Within ML-DFT-r2SCAN, Fe-P-Ga glass (24 at.% P and 6 at.% Ga, balance Fe) (remark: a learned potential made the glass) is found to have a ΔE_form of -0.14 eV atom⁻¹. Within ML-r²SCAN+rVV10 with HSE06 band edges, a Fm-3m Cu(110)/P63/mmc MoS2(0001) Schottky contact (remark: this method failed a lab check) is found to have an n-type Schottky barrier of 0.50 eV. the interface of SrTiO3 with AgTaO3 (substrate: SrTiO3(001)) was studied in an ML model of a dielectric-dependent hybrid + SOC (remark: this method failed a lab check), where its barrier height for electrons going from SrTiO3 to AgTaO3 equals 0.13 eV. Within ML-DFT-r2SCAN, NaHMoO4 (space group P-1) is found to have an electron band mass of 8.2 m_e. Within ML-r²SCAN+rVV10 with HSE06 band edges, the Fm-3m ZrO2(110)/C2/m GaTe(20-1) interface is found to have a barrier height for holes going from ZrO2 to GaTe of -1.47 eV. Ga and Sc on each other's sites in Sc3Ga5O12 (space group Ia-3d) (charge: 0) was studied in ML-DFT-r2SCAN, where its formation energy of a close antisite pair equals 1.97 eV. SrCa2Al3F15 (space group Pmn21) was studied in ML-DFT-HSE06, where its optical dielectric constant equals 2.01. the In(101)–single-layer WSe2 interface was studied in ML-r²SCAN+rVV10 with HSE06 band edges (remark: this method failed a lab check), where its n-type Schottky barrier equals 0.52 eV.